{"compound": "ordered Cs₀.₇₅K₀.₂₅S", "space_group": "Pmm2, No. 25", "method": "ML-r²SCAN+rVV10", "estimated E_g [eV]": 1.81}
{"compound": "titanium boride (TiB₂)", "space_group": "P6/mmm, No. 191", "method": "ML-r2SCAN", "electrical resistivity at 300 K [μΩ·cm]": 6.4}